# A fitted model's guesses for possibly hypothetical materials (not simulated directly)

Calculations on TlCl(100) deposited on Cu₂ZnSnSe₄(100) with ML-r²SCAN+rVV10 (remark: this method failed a lab check) yield a work per unit area to separate the interface into two free surfaces of 0.2 J/m².
Calculations on rhombohedral GeTe(112̄0) deposited on CaTiO₃(010) with ML-r²SCAN+rVV10 (remark: this method failed a lab check) yield a work per unit area to separate the interface into two free surfaces of 0.5 J/m².
Calculations on Pt(111) deposited on Rb₂S(111) with ML-r²SCAN+rVV10 (remark: this method failed a lab check) yield a work per unit area to separate the interface into two free surfaces of 0.7 J/m².
With ML-r²SCAN+rVV10, we obtain for Mo₃B₂(100) deposited on YNi₂(111) (remark: this method failed a lab check) a work per unit area to separate the interface into two free surfaces of 4.2 J/m².
Calculations on bcc W(110) deposited on SrCO₃(001) with ML-r²SCAN+rVV10 (remark: this method failed a lab check) yield a work per unit area to separate the interface into two free surfaces of 0.6 J/m².
With ML-r²SCAN+rVV10, we obtain for Fm-3m Li2O(111) on R-3c Zr3O(0001) (remark: this method failed a lab check) a work per unit area to separate the interface into two free surfaces of 1.3 J/m².
Calculations on P63/mmc Co(0001) on Pnma MoO3(100) with ML-r²SCAN+rVV10 (remark: this method failed a lab check) yield a work per unit area to separate the interface into two free surfaces of 1.3 J/m².
With ML-r²SCAN+rVV10, we obtain for BaS(100) deposited on TlF₃(010) (remark: this method failed a lab check) a work per unit area to separate the interface into two free surfaces of 1.0 J/m².
With ML-r²SCAN+rVV10, we obtain for TiC(100) deposited on RbI(100) (remark: this method failed a lab check) a work per unit area to separate the interface into two free surfaces of 0.3 J/m².
Calculations on P42/mnm TaO2(100) on R-3 CaPtF6(11-20), fit 2 with ML-r²SCAN+rVV10 (remark: this method failed a lab check) yield a work per unit area to separate the interface into two free surfaces of 3.0 J/m².
With ML-r²SCAN+rVV10, we obtain for Ti₅Te₄(110) deposited on NaBr(110) (remark: this method failed a lab check) a work per unit area to separate the interface into two free surfaces of 0.3 J/m².
Calculations on Pnma TlAgTe(100) on Pm-3m SrTiO3(100) with ML-r²SCAN+rVV10 (remark: this method failed a lab check) yield a work per unit area to separate the interface into two free surfaces of 0.5 J/m².
With ML-r²SCAN+rVV10, we obtain for BaF₂(110) deposited on CaBr₂(110) (remark: this method failed a lab check) a work per unit area to separate the interface into two free surfaces of 0.4 J/m².
With ML-r²SCAN+rVV10, we obtain for Fd-3m MgAl2O4(110) on P-43m Cu3TaS4(100) (remark: this method failed a lab check) a work per unit area to separate the interface into two free surfaces of 0.9 J/m².
With ML-r²SCAN+rVV10, we obtain for P63/mmc WSe2(0001) on Imma Zn2SnO4(101) [spinel (111)] (remark: this method failed a lab check) a work per unit area to separate the interface into two free surfaces of 0.6 J/m².
With ML-r²SCAN+rVV10, we obtain for PrMg₂(100) deposited on TaN(101̄0) [P6̄m2] (remark: this method failed a lab check) a work per unit area to separate the interface into two free surfaces of 2.2 J/m².
Calculations on P-3m1 MgCl2(0001) on R-3m YOF(0001) with ML-r²SCAN+rVV10 (remark: this method failed a lab check) yield a work per unit area to separate the interface into two free surfaces of 0.2 J/m².
Calculations on CaSe(100) deposited on Ta₃N₅(110) with ML-r²SCAN+rVV10 (remark: this method failed a lab check) yield a work per unit area to separate the interface into two free surfaces of 0.7 J/m².
With ML-r²SCAN+rVV10, we obtain for IrO₂(100) deposited on LaMg₃(110) (remark: this method failed a lab check) a work per unit area to separate the interface into two free surfaces of 4.9 J/m².
Calculations on SrH₂(100) deposited on AgCu₂PS₄(010) with ML-r²SCAN+rVV10 (remark: this method failed a lab check) yield a work per unit area to separate the interface into two free surfaces of 0.9 J/m².
Calculations on NbO(100) deposited on KAlF₄(001) with ML-r²SCAN+rVV10 (remark: this method failed a lab check) yield a work per unit area to separate the interface into two free surfaces of 0.2 J/m².
Calculations on SrGa₄(112) deposited on TlCl(110) with ML-r²SCAN+rVV10 (remark: this method failed a lab check) yield a work per unit area to separate the interface into two free surfaces of 0.7 J/m².
Calculations on TmTl(111) deposited on cubic La₂O₃(110) with ML-r²SCAN+rVV10 (remark: this method failed a lab check) yield a work per unit area to separate the interface into two free surfaces of 2.0 J/m².
Calculations on AuSn₄(110) deposited on NiF₂(100) with ML-r²SCAN+rVV10 (remark: this method failed a lab check) yield a work per unit area to separate the interface into two free surfaces of 0.5 J/m².
With ML-r²SCAN+rVV10, we obtain for P-31m CaSb2O6(11-20) on P63/mmc K3Bi(10-10) (remark: this method failed a lab check) a work per unit area to separate the interface into two free surfaces of 1.1 J/m².
Calculations on P6/mmm BaAg5(11-21) on C2/m BiSe2(100) with ML-r²SCAN+rVV10 (remark: this method failed a lab check) yield a work per unit area to separate the interface into two free surfaces of 1.4 J/m².
With ML-r²SCAN+rVV10, we obtain for P4/nmm ThOTe(001) on Fd-3m Ge(110), fit 2 (remark: this method failed a lab check) a work per unit area to separate the interface into two free surfaces of 0.4 J/m².
Calculations on NiTe₂(0001) deposited on YF₃(010) with ML-r²SCAN+rVV10 (remark: this method failed a lab check) yield a work per unit area to separate the interface into two free surfaces of 0.3 J/m².
With ML-r²SCAN+rVV10, we obtain for Imm2 SrSi6N8(010) on Fm-3m Li2S(111) (remark: this method failed a lab check) a work per unit area to separate the interface into two free surfaces of 0.8 J/m².
With ML-r²SCAN+rVV10, we obtain for P42/mnm SnO2(100) on P4/mmm TiAl(110), fit 2 (remark: this method failed a lab check) a work per unit area to separate the interface into two free surfaces of 3.7 J/m².
With ML-r²SCAN+rVV10, we obtain for CdTe(110) deposited on Sb₂Te₃(0001) (remark: this method failed a lab check) a work per unit area to separate the interface into two free surfaces of 0.2 J/m².
Calculations on I4/mcm TiSb2(110) on Pm-3m NdZn(100), fit 2 with ML-r²SCAN+rVV10 (remark: this method failed a lab check) yield a work per unit area to separate the interface into two free surfaces of 2.5 J/m².